BaSrPt2O6 (space group Pmmn); ML-HSE; predicted min. direct gap 2.4 eV